ML estimates for known or invented materials (not simulated directly):

ML-r2SCAN+rVV10 gives Ba3Al3InSi2P6 (space group R-3m) a CBM effective mass of 0.40 mₑ.
ML-r2SCAN+U predicts that MgCrHf(PO4)3 (space group R3c) has a CBM effective mass of 11.6 mₑ.
ML-r²SCAN gives RbZnRhF6 (space group Imma) a CBM effective mass of 2.41 mₑ.
ML-r2SCAN, without spin-orbit coupling, over all directions predicts that strontium fluorotitanate (SrTiF6) (space group Fm-3m) has a CBM effective mass of 16.2 mₑ.
ML-r2SCAN+rVV10 predicts that Sr3In2As4 (space group C2/m) has a CBM effective mass of 0.192 mₑ.
ML-r²SCAN gives cubic GeV4S8 a CBM effective mass of 0.70 mₑ.
ML-r²SCAN gives InTa3O9 (space group Pnma) a CBM effective mass of 0.86 mₑ.
ML-r2SCAN+rVV10 gives SnGeCl4 (space group C2/m) a CBM effective mass of 0.58 mₑ.
ML-r²SCAN gives Rb2SrZn2O4 (space group C2/m) a CBM effective mass of 0.40 mₑ.
ML-HSE06 with spin-orbit coupling where it matters, over all directions gives zinc silicon diphosphide (ZnSiP2) (space group I-42d) a CBM effective mass of 0.37 mₑ.
ML-r2SCAN+rVV10 predicts that C13H11F2NO4 (space group P-1) has a CBM effective mass of 8.5 mₑ.
ML-r2SCAN+U gives Sr3MnO5 (space group Immm) a CBM effective mass of 0.81 mₑ.